Predictions of a model fitted to DFT for known or invented materials (not calculations).

NbO(AsO4) (P4/n), Ti on Nb's site, in the growth that favours it most | ML-r²SCAN with HSE06 band edges (remark: further charges may be stable) | formation energy at the VBM for charge state -1 2.82 eV
Sr4Zn3Si3O13 (P-43n, cubic) | ML-r²SCAN | net magnetic moment μ 0.000 μB per atom
ordered InSi2AgTe1.5S4.5 (C2, monoclinic) | ML-r²SCAN | maximum thin-film energy harvesting figure of merit 0.86 GPa
Ca2Re2Si2C (Pmmm, orthorhombic) | ML-r²SCAN | real part ε1 of the complex permittivity for 633 nm light 6.3
Ti4RuC2Bi (P-6m2, hexagonal) | ML-r²SCAN | optical reflectivity R at 450 nm 49.7 %
Cs6CdF8 (R-3) | ML-r²SCAN shifted to the HSE06 gap | birefringence at 589 nm 0.0020
Li8N2Te (I41md, tetragonal), Te vacancy, in the growth regime where the defect forms most readily | ML-r²SCAN with HSE06 band edges (remark: further charges may be stable) | formation energy at the VBM for charge state +2 -1.95 eV
NaBaTiTe3 (P21/m, monoclinic) | ML-HSE | predicted smallest direct gap 1.63 eV